Within ML-DFT (r2SCAN), the (110) face of Ag3 P2 S8 Y1 (space group C2/c, #15) is found to have an ionization potential of 6.0 eV.
The (110) face of Hg1 K2 Se4 Si1 (space group I-42m, #121) was studied in ML-DFT (r2SCAN), where its ionization potential equals 3.6 eV.
The (100) face of CsC2O2N4·3H2O (space group P21/c, #14) was studied in ML-r²SCAN+rVV10, where its ionization potential equals 5.8 eV.
The (010) face of C16H14 (space group C222, #21) was studied in ML-r²SCAN+rVV10, where its ionization potential equals 4.9 eV.
Within ML-DFT (r2SCAN), the (210) face of Al1 Ga1 Na2 S4 (space group I-4, #82) is found to have an ionization potential of 5.7 eV.
Within ML-r²SCAN+rVV10, the (10-12) face of C5 La3 Nd3 Se7 (space group P3, #143) (remark: 4f levels left out) is found to have an ionization potential of 4.6 eV.
The (010) face of K2 S7 Sb4 (space group C2/c, #15) was studied in ML-r²SCAN+rVV10, where its ionization potential equals 4.8 eV.
Within ML-DFT (r2SCAN), the (14-1) face of Ac1 Cu8 In7 O16 (space group P2/m, #10) is found to have an ionization potential of 4.7 eV.
Within ML-DFT (r2SCAN), the (2-1-16) surface of NiNb3F18 (space group R-3) is found to have an ionization potential of 9.8 eV.
The (110) face of Mg1 Te2 Zn1 (space group I-42d, #122) was studied in ML-r²SCAN+rVV10, where its ionization potential equals 5.8 eV.
The (0001) face of Be1 Mo1 N2 (space group P63/mmc, #194) was studied in ML-DFT (r2SCAN), where its ionization potential equals 3.6 eV.
Within ML-r²SCAN+rVV10, the (0001) face of thallium gallium diselenide (space group R-3m, #166) is found to have an ionization potential of 4.0 eV.
Within ML-r²SCAN+rVV10, the (001) face of cesium tetrathiomolybdate (space group Pnma, #62) is found to have an ionization potential of 5.1 eV.
The (0001) face of O6 Sc1 Te1 Y1 (space group P-31c, #163) was studied in ML-r²SCAN+rVV10, where its ionization potential equals 6.9 eV.
The (10-10) face of H12 Lu1 O12 Sc3 (space group P63/m, #176) was studied in ML-DFT (r2SCAN), where its ionization potential equals 6.2 eV.
The (01-11) face of Al1 H1 Si1 Sr1 (space group P3m1, #156) was studied in ML-r²SCAN+rVV10, where its ionization potential equals 4.0 eV.
The (100) face of hafnium oxide (space group P4/nmm, #129) was studied in ML-DFT (r2SCAN), where its ionization potential equals 6.6 eV.
The (131) face of P8 Sr5 (space group C2/m, #12) was studied in ML-r²SCAN+rVV10, where its ionization potential equals 4.0 eV.
Within ML-r²SCAN+rVV10, the (110) surface of H2S (space group Fm-3m) is found to have an ionization potential of 6.4 eV.
The (001) face of Cd1 Mg1 P2 Sr1 (space group P21/c, #14) was studied in ML-DFT (r2SCAN), where its ionization potential equals 4.1 eV.
Within ML-r²SCAN+rVV10, the (10-14) face of Cl1 Dy1 F2 (space group R-3m, #166) (remark: 4f levels left out) is found to have an ionization potential of 8.0 eV.
Within ML-DFT (r2SCAN), the (210) face of magnesium orthotellurate (space group Pna21, #33) is found to have an ionization potential of 6.2 eV.
Within ML-r²SCAN+rVV10, the (10-10) face of Al1 C1 N1 Si1 (space group P3m1, #156) is found to have an ionization potential of 5.2 eV.
Within ML-DFT (r2SCAN), the (100) surface of SMoO4 (space group I41/amd) is found to have an ionization potential of 5.7 eV.
The (111) face of chromium uranate (space group Pbcn, #60) was studied in ML-DFT (r2SCAN), where its ionization potential equals 4.7 eV.
Within ML-DFT (r2SCAN), the (10-1) face of O9 Sb2 Zr2 (space group C2/m, #12) is found to have an ionization potential of 7.3 eV.
Within ML-DFT (r2SCAN), the (02-21) face of Mg1 Na1 Se2 Te1 Y1 (space group R3m, #160) is found to have an ionization potential of 5.0 eV.
The (11-1) surface of NiAs2O6 (space group P21/c) was studied in ML-r²SCAN+U, where its ionization potential equals 8.0 eV.
Within ML-DFT (r2SCAN), the (001) face of O3 S1 Zn1 (space group Pnma, #62) is found to have an ionization potential of 6.9 eV.
Within ML-DFT (r2SCAN), the (0001) face of F6 Mg1 Ra2 (space group P-3m1, #164) is found to have an ionization potential of 7.4 eV.
The (100) surface of Ge7MoTe16 (space group I-4) was studied in ML-r²SCAN+rVV10, where its ionization potential equals 4.9 eV.
The (111) face of elpasolite Cs2NaBiBr6 was studied in ML-r²SCAN+rVV10, where its ionization potential equals 5.8 eV.